ML-DFT (r2SCAN) predicts that the (11-20) surface of trigonal Dy2RuZn3 (space group #156) has an electron work function of 3.63 eV.